Surrogate-model predictions for possibly hypothetical materials (not first-principles results):

ML-DFT (r2SCAN) predicts that Ba₂SrRuO₆ (space group No. 225) has a dielectric loss factor ε″ at 633 nm wavelength of 2.5.

ML-DFT (r2SCAN) predicts that Y₂Ir₃CuAl₄ (space group No. 115) has a dielectric loss factor ε″ at 633 nm wavelength of 15.7.

ML-DFT (r2SCAN) gives Mg₂AlSi₆Ni₂Rh (space group No. 166) a dielectric loss factor ε″ at 633 nm wavelength of 18.2.

ML-DFT (r2SCAN) predicts that PNb₂Zn (space group No. 99) has a dielectric loss factor ε″ at 633 nm wavelength of 24.2.

ML-DFT (r2SCAN) predicts that La₄UN₅ (space group No. 160) has a dielectric loss factor ε″ at 633 nm wavelength of 3.4.

ML-DFT (r2SCAN) gives RhHf (space group No. 166) a dielectric loss factor ε″ at 633 nm wavelength of 17.2.

ML-DFT (r2SCAN) gives Ca₈AuPd₆ (space group No. 99) a dielectric loss factor ε″ at 633 nm wavelength of 8.6.

ML-DFT (r2SCAN) gives Ti₃Pd₄Sn₂ (space group No. 164) a dielectric loss factor ε″ at 633 nm wavelength of 18.9.

ML-DFT (r2SCAN) gives Sn3Si (space group Pmmn) a dielectric loss factor ε″ at 633 nm wavelength of 23.1.

ML-r2SCAN+rVV10 predicts that Y5ScTe4 (space group I4/mmm) has a dielectric loss factor ε″ at 633 nm wavelength of 7.4.

ML-r2SCAN+rVV10 predicts that La₃Te₄ (space group No. 12) has a dielectric loss factor ε″ at 633 nm wavelength of 2.0.

ML-DFT (r2SCAN) gives BaSnZn₂Al (space group No. 2) a dielectric loss factor ε″ at 633 nm wavelength of 23.4.

ML-DFT (r2SCAN) gives La3Zr3Ga3SnP (space group Cm) a dielectric loss factor ε″ at 633 nm wavelength of 16.7.

ML-DFT (r2SCAN) predicts that Sr₃ScPt₈ (space group No. 160) has a dielectric loss factor ε″ at 633 nm wavelength of 23.3.

ML-DFT (r2SCAN) predicts that Sc₄NbCo (space group No. 123) has a dielectric loss factor ε″ at 633 nm wavelength of 15.6.

ML-DFT (r2SCAN) predicts that Sc₃Hf₄Al₂ (space group No. 12) has a dielectric loss factor ε″ at 633 nm wavelength of 20.3.

ML-DFT (r2SCAN) predicts that Sc5InGa3 (space group P63/mcm) has a dielectric loss factor ε″ at 633 nm wavelength of 16.4.

ML-DFT (r2SCAN) gives Ti2Pt3Ag (space group Pmc21) a dielectric loss factor ε″ at 633 nm wavelength of 23.4.

ML-DFT (r2SCAN) predicts that BaRhCdSn (space group R3m) has a dielectric loss factor ε″ at 633 nm wavelength of 10.1.

ML-DFT (r2SCAN) predicts that Rh₃AgGa₂ (space group No. 123) has a dielectric loss factor ε″ at 633 nm wavelength of 17.9.

ML-DFT (r2SCAN) predicts that HfRh5Ga (space group P4/mmm) has a dielectric loss factor ε″ at 633 nm wavelength of 20.1.

ML-DFT (r2SCAN) gives Mn12Zn5Ag18Au25 (space group Immm) a dielectric loss factor ε″ at 633 nm wavelength of 10.7.

ML-DFT (r2SCAN) predicts that TmMgSc (space group No. 189) has a dielectric loss factor ε″ at 633 nm wavelength of 18.2.

ML-DFT (r2SCAN) gives Mg3Al2In2Pd3 (space group C2/m) a dielectric loss factor ε″ at 633 nm wavelength of 21.2.

ML-DFT (r2SCAN) gives Mn3Al2CrTeOs3 (space group P4/mmm) a dielectric loss factor ε″ at 633 nm wavelength of 21.5.

ML-DFT (r2SCAN) predicts that Th2Mg3Si4Ni7 (space group C2/m) has a dielectric loss factor ε″ at 633 nm wavelength of 18.0.

ML-DFT (r2SCAN) predicts that NiPdP (space group P4/nmm) has a dielectric loss factor ε″ at 633 nm wavelength of 12.3.

ML-DFT (r2SCAN) gives Ti₃TaN₂ (space group No. 166) a dielectric loss factor ε″ at 633 nm wavelength of 22.3.

ML-DFT (r2SCAN) gives LaGeAu (space group No. 12) a dielectric loss factor ε″ at 633 nm wavelength of 18.2.

ML-DFT (r2SCAN) predicts that Ca6AgY5 (space group P2/m) has a dielectric loss factor ε″ at 633 nm wavelength of 10.6.

ML-DFT (r2SCAN) predicts that Hf₆V₉Co₅Ni₂₀ (space group No. 66) has a dielectric loss factor ε″ at 633 nm wavelength of 29.6.

ML-DFT (r2SCAN) gives PdCo₄Au₄ (space group No. 139) a dielectric loss factor ε″ at 633 nm wavelength of 20.2.